{"compound": "β-Ga2O3/β-(AlxGa1−x)2O3 (x = 0.625) heterostructure (substrate: β-Al0.25In0.5Ga1.25O3(010))", "method": "an ML model of a dielectric-dependent hybrid + spin-orbit coupling", "remark": "this method failed a lab check", "hole barrier from the first layer into the second [eV]": 0.10}
{"compound": "perovskite YScO3 (001) covered by cubic YB12 (110)", "method": "ML-r²SCAN+rVV10 with HSE06 band edges", "remark": "this method failed a lab check", "electron barrier [eV]": 2.69}
{"compound": "stack with a mixed oxide of tellurium (75%) and beryllium (25%) between amorphous SiO2 and amorphous HfO2", "method": "ML-DFT (r2SCAN)", "remark": "a learned potential made the glass; this method failed a lab check; the HfO2 is largely crystalline", "threshold shift [V]": -0.705}
{"compound": "Ga–N–H glass (84 at.% Ga, 11 at.% N and 5 at.% H, 2.469 g/cc)", "method": "ML-r²SCAN+rVV10", "remark": "a learned potential made the glass", "formation energy [eV/atom]": 0.07}
{"compound": "InWSiTaOx glass (In:W:Si:Ta = 61:18:15:6)", "method": "ML-r²SCAN with HSE06's shift", "remark": "a learned potential made the glass; this method failed a lab check", "predicted Tauc gap [eV]": 3.76}
{"compound": "Si7BCS17", "space_group": "P3m1", "method": "ML-r²SCAN+D4", "formation energy [eV/atom]": -0.52}
{"compound": "titanium palladium arsenide TiPdAs", "space_group": "P6_3/mmc", "method": "ML-DFT (PBEsol)", "formation energy [eV/atom]": -0.67}
{"compound": "ordered LiAl0.25In0.25Ga0.5S2(100)", "space_group": "C2", "method": "ML-DFT (r2SCAN)", "ionization energy [eV]": 6.33}
{"compound": "HfZrTi3B16Ir3", "space_group": "R3m", "method": "ML-DFT (r2SCAN)", "bulk modulus [GPa]": 272}
{"compound": "sodium vanadium tin selenide Na6VSnSe8", "space_group": "F-43m", "method": "ML-DFT (r2SCAN)", "shear modulus [GPa]": 5.8}
{"compound": "zinc indium copper sulfide Zn2InCuS4", "space_group": "P-6", "method": "ML-DFT (r2SCAN)", "remark": "without LO-TO splitting", "highest zone-center phonon frequency [cm-1]": 339}
{"compound": "thallium zinc chloride Tl2ZnCl4", "space_group": "Pnma", "system": "(001) slab", "method": "ML-r²SCAN+rVV10", "ionization energy [eV]": 6.80}